Machine-learned estimates follow: all values approximate what the named method would give, and none is a calculation or measurement. Some random noise has been added.

Checked the surrogate DFT (r2SCAN) bulk-to-interface transfer energy (dopant energy at the best interface site minus that in the semiconductor) for the TiN/Ge(110) heterointerface hosting the In-on-Ge substitution (remark: an idealized interface) and got -0.9 eV.
At the surrogate hybrid DFT (HSE06) level, the binding energy of the complex (positive if bound) for neutral pair from neutral constituents for H on O's site next to Si on O's site in tetragonal SrTiO3 (I4/mcm) is -0.66 eV.
What does surrogate r²SCAN+rVV10 give for the work of separation of the Sn(100)/CeO2(111) (fluorite type) interface after the addition of a sheet density of 9.6e14 Cl atoms per cm² (remark: this method failed a lab check: a work of adhesion's change between two substrates)? 0.5 J/m^2.
Method: surrogate hybrid DFT (HSE06); property: binding energy Eb for neutral defects (> 0 is attractive); structure: the In–Sr complex (InSi–SrGe) in zinc-blende GeSi (No. 216, alloy in an ordered configuration); value: about 0.50 eV.
According to surrogate DFT (r2SCAN), the film-substrate work of separation (including relaxation, with the impurity remaining on the surface where it is more stable) for Co-ended CoSi(111) (FeSi type) covered first with 9.0 Al atoms per square nanometre and then with Sn(100) (remark: not checked against measurements) equals about 1.3 J/m^2.
Within surrogate hybrid DFT (HSE06), the E_b (neutral pair from neutral constituents, positive = bound) for Na on Ga's site next to Se on N's site in wurtzite GaN (P63mc) comes to about 3.4 eV.
The surrogate DFT (r2SCAN) result for the solute segregation energy (energy with the dopant at its preferred interface site less that with it in the semiconductor) of C on the Si sublattice in the interfacial region of BaSi6/Si(001) (remark: an idealized interface) is about 0.52 eV.
In this work, the pairing energy (neutral defects, energy released on pairing) for Fe on Ga's site next to Hf on Ga's site in zinc-blende GaP (F-43m) at the surrogate hybrid DFT (HSE06) level is 0.9 eV.
What does surrogate hybrid DFT (HSE06) give for the pair binding energy for neutral pair from neutral constituents (positive if bound) of the (Co_Ge–Ga_Ge) defect complex in diamond-cubic germanium? 0.4 eV.
Surrogate hybrid DFT (HSE06) | a defect pair of fluorine on the sulfur site and interstitial vanadium in 2H-tungsten disulfide (P63/mmc) | binding energy Eb (neutral pair from neutral constituents, > 0 is attractive) | about 1.5 eV
The surrogate DFT (r2SCAN) data give the interfacial dopant segregation energy for one Cu atom in an interstitial position at an interface site in the LaSn3/Si(110) stack (remark: an idealized interface) as -1.7 eV.
Within surrogate hybrid DFT (HSE06), the binding energy (positive if they attract) (between neutral defects) for a cobalt–niobium defect pair (Co_i–Nb_i) in cubic yttrium oxide (Ia-3) comes to about 1.37 eV.
The entry for the Fe_i–Ag_Ga complex in alpha-GaN records the surrogate hybrid DFT (HSE06) pair binding energy (positive means attraction) for neutral defects as about 4.2 eV.
At the surrogate DFT (r2SCAN) level, the relaxed interfacial work of separation for Ag(111) on OsO2(101) (rutile type) with 8.2 N atoms per square nanometre between them (remark: not checked against measurements) is 0.1 J/m^2.
Density functional theory with surrogate r²SCAN+rVV10 puts the relaxed interfacial work of separation for Co(0001)/TiN(110) (rock salt type) with S at 6.3 atoms per nm² between film and substrate (remark: this method has passed no lab check, and failed one on pairs that react) at 1.75 J/m^2.
What does surrogate DFT (r2SCAN) give for the interface segregation energy (referenced to the dopant inside the semiconductor, negative if the best interface site attracts it) of the As_Si substitutional defect at the interface between ScNiSi (relaxed from COD 1523283) and Si(001) (remark: an idealized interface)? -0.6 eV.
